PmGdZn2P2O2 (#3) by ML-r2SCAN + SOC → spin-splitting parameter α of the conduction band 0.0925 eV Å
Rb2LiInSb2 (#38) by ML-r2SCAN + SOC → spin-splitting parameter α of the conduction band 0.2833 eV Å